Neural-network predictions for materials that may not exist.

compound, space group, case, theory, remark, result
"P6_3/mcm Zr5Si3(0001) on top of R-3m RbSmSe2(10-14), coincidence cell 2", -, -, ML-r²SCAN+rVV10 with HSE06 band edges, this method failed a lab check; 4f levels left out, barrier height ΦBn 0.29 eV
non-crystalline Ti16Zr9Hf8.3O66.7, -, -, ML-r²SCAN+rVV10, a learned potential made the glass, formation energy E_f -3.52 eV atom⁻¹
CdBe3S4, "R3m, no. 160", -, ML-r2SCAN meta-GGA, -, effective mass of electrons 0.54 m_e
CdIn, "Pbca, no. 61", -, ML-r²SCAN+rVV10, -, G 12.9 GPa
"a-HfSiO4 with a largely disordered PtTi overlayer, interfacial oxygen 7 nm⁻²", -, -, ML-r2SCAN meta-GGA, a learned potential made the glass; this method failed a lab check, "Φm,eff 4.73 eV"
Cd5Al2S8, I-4m2, -, ML-r2SCAN meta-GGA, -, ion-clamped dielectric constant (r²SCAN) 5.04
amorphous Y70Ge30 oxide, -, -, ML-HSE06 hybrid DFT, a learned potential made the glass, predicted gap with tail states 4.91 eV
Pb2Ti6O13, C2/m, "neutral O vacancy, O-rich", ML-r²SCAN+U, -, defect formation enthalpy ΔHf 5.41 eV
Fd-3m Si(100) on I-42d CuGaSe2(110), -, -, ML-r²SCAN+rVV10 with HSE06 band edges, -, valence band lineup (film measured from the substrate) 0.38 eV
NbIn18Sn5Bi7, "Fmmm, no. 69", -, ML-r²SCAN+rVV10, -, predicted energy band gap 0.00 eV
PmTbGe, "I4/mmm, no. 139", -, ML-r2SCAN meta-GGA, -, room-temperature resistivity 98 μΩ-cm
Ba2PH, "P2_1/c, no. 14", -, ML-r²SCAN+rVV10, -, mh 1.20 m_e
non-crystalline Si22.3Zr7.4Al7.4O47.8N15.1, -, -, ML-r²SCAN+rVV10, a learned potential made the glass, mass density ρm 3.26 g/cm3
LaMg3Ga2, "Immm, no. 71", -, ML-r2SCAN meta-GGA, -, plasma frequency ωp 2.65 eV
SrMo2O5, P-3m1, -, ML-r²SCAN+U, -, formation energy -2.35 eV atom⁻¹
Ba2NiOsO6, "P-4, no. 81", -, ML-r²SCAN+U and HSE06, -, static k value 19.6
Ni2Si(100) with a Cu(001) overlayer, -, -, ML-r²SCAN+rVV10, this method failed a lab check, work of separation W_sep 3.30 J m-2
SrAg2S2, "I4_1/amd, no. 141", strontium-on-silver antisite, ML-r²SCAN+rVV10 with HSE06 band edges, further charges may be stable, (+/0) thermodynamic transition level above the valence band edge 2.49 eV
Sr2ZrO4, Pbam, "Sr on Zr's site, in the growth that favours it most", ML-r²SCAN with HSE06 band edges, further charges may be stable, energy of defect formation with the Fermi level at the gap centre 0.27 eV
Mg4Zn3Ga, "R-3m, no. 166", -, ML-r2SCAN meta-GGA, -, plasma frequency ωp 8.64 eV
Hf2Pd2AlSb, I-42d, "Sn on Sb's site, in the growth that favours it most", ML-r²SCAN with HSE06 band edges, further charges may be stable, energy of defect formation with the Fermi level at the gap centre 0.39 eV
non-crystalline Si23.3B11.4Mg4.7O44.8N15.7, -, -, ML-r²SCAN with HSE06's shift, a learned potential made the glass; this method failed a lab check, predicted Tauc bandgap Eg 5.64 eV
(010)-oriented NaF·2H2O surface, "Pmc2_1, no. 26", from the bulk band edges, ML-HSE06 hybrid DFT, -, ionization energy 7.95 eV
tin, "R-3m, no. 166", isolated Cu solute atom, ML-r²SCAN+rVV10, -, solution energy relative to the elemental solute 1.22 eV
Ca2AuO2Cl, "R-3m, no. 166", -, ML-r2SCAN meta-GGA, -, predicted energy band gap 3.32 eV
"I4/mmm TiAl3(112) on top of I4/m Ba2CaWO6(001), coincidence cell 2", -, -, ML-r²SCAN+rVV10 with HSE06 band edges, this method failed a lab check, barrier height ΦBn 0.54 eV
non-crystalline silicon-sulfur (43 at.% Si and 57 at.% S), -, -, ML-r²SCAN+rVV10, a learned potential made the glass, Young's modulus of elasticity 20.3 GPa
C2H10F10N2Np2, C2/c, "(021) surface, from the bulk band edges", ML-r²SCAN+rVV10, -, ionization energy 6.14 eV
LaPtNbO6, "P312, no. 149", -, ML-r²SCAN+U, -, bulk modulus B 147 GPa
BaF2(111) with a Bi(0001) overlayer, -, -, ML-r²SCAN+rVV10 with HSE06 band edges, -, barrier height ΦBn 3.86 eV
P6_3mc GaN(0001)A/P-3m1 SnSe2(0001) interface, -, -, ML-r²SCAN+rVV10 with HSE06 band edges, -, valence band lineup (film measured from the substrate) -1.57 eV
SrHfSnS5, "C2/m, no. 12", -, ML-r²SCAN+rVV10, -, effective mass of electrons 0.47 m_e